compound	theory	remark	ε(0)
a-Ga₂₉Sb₅Te₂₄Se₄₂ (at.%)	ML-r²SCAN	a learned potential made the glass	16.9
amorphous Si48Sn44Al8 oxynitride with 7% N	ML-r²SCAN	a learned potential made the glass	8.8
a-As₅₁Sb₂₇Se₂₂ (at.%)	ML-r²SCAN	a learned potential made the glass	24.9
a-La₀.₆₈Al₀.₃₂O₀.₇₅N₀.₅	ML-r²SCAN	a learned potential made the glass	24.3